Machine-learning estimates, not calculations

With surrogate HSE06, we obtain for a nearest-neighbor pair of Na substituting for In and Mn in place of one Zn atom in InGaZnO4 in P2/m (an ordered alloy) a fixed-charge binding energy for Mn_Zn(0) + Na_In(-2) → Mn_Zn–Na_In(-2) of -0.03 eV. Calculations on a complex of Li occupying one Ga site and an interstitial C atom at nearest-neighbour separation in zinc-blende GaAs with ML-HSE06 yield a fixed-charge binding energy (q = +1) of 1.83 eV. Calculations on the interstitial W atom, q = 0 in ZnSe (zinc-blende) with ML-estimated HSE06 yield an energy barrier for diffusion (excluding formation) of 1.24 eV. Calculations on Fe_C + V_C complex in TaC (rock-salt) with estimated r2SCAN yield a kinetic barrier to long-range diffusion of 4.12 eV. Calculations on a complex of Sc on the Al site and substitutional Te on the O sublattice in α-Al2O3 with ML-HSE06 yield a fixed-charge binding energy (q = +4) of 1.01 eV. With ML-HSE06, we obtain for an interstitial B atom with substitutional W on the B site as its nearest neighbour in cubic BAs in F-43m (remark: shallow levels aren't counted) a transition level above valence band (+1/0) of 0.98 eV. With ML-predicted HSE06, we obtain for Na on Mg's site next to Te on O's site in rock-salt MgO (remark: shallow levels aren't counted) a E(+4/+3) − E_VBM of 0.22 eV. Calculations on a complex of niobium on the zirconium site and zinc at a zirconium site in monoclinic ZrO2 with ML-predicted HSE06 (remark: shallow levels aren't counted) yield a -2/-3 level, VBM-referenced of 4.82 eV.